Rough figures, taken from calculations and perturbed at random

[approximate HSE06] Cu2O (Pn-3m), Mg_Cu-H_i pair (remark: the host may rearrange around Mg_Cu–H_i(+1)): binding energy (Fermi level at the valence band's top) = -0.07 eV
[approximate HSE06] monoclinic ZrO2, N at a site normally held by O paired with La at a site normally held by Zr at nearest-neighbour distance: fixed-charge binding energy for La_Zr(-1) + N_O(+1) → La_Zr–N_O(0) = 0.67 eV
[approximate HSE06] polar orthorhombic HfO2, Mg atom occupying a Hf site paired with a missing O atom: binding energy (positive if they attract) (Mg_Hf(-2) + v_O(+1) → Mg_Hf–v_O(-1)) = 0.85 eV
[approximate HSE06] wurtzite GaN, In substituting for Ga paired with Li replacing a Ga atom: charge-conserving binding energy for In_Ga(0) + Li_Ga(0) → In_Ga–Li_Ga(0) = 0.25 eV
[approximate HSE06] bixbyite In2O3, nearest-neighbour pair of a single W atom replacing In and Zr on the In sublattice: binding energy (positive if they attract) (W_In(+3) + Zr_In(+1) → W_In–Zr_In(+4)) = -1.35 eV
[approximate HSE06] wurtzite ZnO, F_O substitutional defect next to the V_O defect: complex binding energy for total charge +3 = -0.42 eV
[approximate HSE06] beta-Ga2O3 (C2/m), Fe on the Ga sublattice next to F occupying one O site: pair binding energy at total charge 0 = 0.62 eV
[approximate HSE06] β-Si3N4 (P63/m), Ti on Si's site next to a vacancy of N: fixed-charge binding energy (q = 0) = 2.36 eV
[approximate HSE06] α-Al2O3, vacant O site paired with Ge at a site normally held by Al at nearest-neighbour distance (remark: Ge_Al–v_O can rearrange into a lower defect): binding energy (positive if they attract) (Ge_Al(+1) + v_O(0) → Ge_Al–v_O(+1)) = 2.17 eV
[approximate HSE06] diamond cubic Si, Ga_Si-Pt_Si pair: reaction energy gain for Ga_Si(-1) + Pt_Si(+1) → Ga_Si–Pt_Si(0) = 0.88 eV
[approximate HSE06] 4H-SiC, Cl in place of one C atom next to a C vacancy (remark: Cl_C–v_C(0) has rearranged away from the named sites): pair binding energy (Cl_C(0) + v_C(0) → Cl_C–v_C(0)) = 3.18 eV
[approximate HSE06] h-BN (P63/mmc), complex of beryllium replacing a boron atom and nitrogen substituting for boron: binding energy (positive if they attract) (Fermi level at mid-gap) = 0.75 eV
[approximate HSE06] wurtzite AlN (P63mc), vacant Al site next to the Ge-on-Al substitution (remark: v_Al can rearrange into a lower defect): fixed-charge binding energy (q = +2) = -0.64 eV
[approximate HSE06] 2H-WSe2 (P63/mmc), 1NN complex of Ta on the W sublattice with an empty W lattice site: binding energy evaluated at mid-gap = -0.09 eV
[approximate HSE06] germanium, nearest-neighbour configuration of In on the Ge sublattice and one Sb atom in place of a host Ge atom: binding energy (positive if they attract) (In_Ge(-1) + Sb_Ge(+1) → In_Ge–Sb_Ge(0)) = 0.25 eV
[approximate HSE06] SiGe, ordered as zinc blende (the real alloy is random), complex of Sn replacing a Ge atom and a vacancy on the Ge site (remark: Sn_Ge–v_Ge(-1) can rearrange into a lower defect; Sn_Ge(0) can rearrange into a lower defect; v_Ge(-1) can rearrange into a lower defect): pair binding energy (Sn_Ge(0) + v_Ge(-1) → Sn_Ge–v_Ge(-1)) = 0.86 eV